Machine-learning estimates, not calculations

surrogate HSE06 predicts that the S_Si-H_i pair in 3C-SiC (remark: shallow levels aren't counted) has a transition level above valence band (+1/0) of 2.19 eV.
estimated HSE06 predicts that Ga in place of one O atom next to a Hf_In substitution in bixbyite In2O3 (remark: shallow levels aren't counted) has a E(+1/0) − E_VBM of 1.8 eV.